Estimates, from a fitted model

Columns: ML-estimated bulk modulus [GPa]; ML-estimated Debye θ [K]; ML-estimated melting temperature T_m [K]; ML-estimated formation enthalpy per atom [eV/at.]; ML-estimated thermal conductivity λ [W/(cm K)]
Fe1.11Mg0.89SiO4 = 145 620 1700 -2.67 0.0336
SrGeLi2 = 34.3 320 1200 -0.46 0.0200
Au2I8Ni = 14.7 120 570 -0.12 0.0055
O3PdSr = 127 400 1500 -1.67 0.0428
Cr2O12W3 = 90 400 1800 -2.22 0.0437
IrMgSiTa (P63/mmc) = 184 320 2000 -0.62 0.099
Br13K4TbTe3 = 14.6 130 770 -1.34 0.00370
GeO3Sn = 28.1 320 1100 -1.74 0.102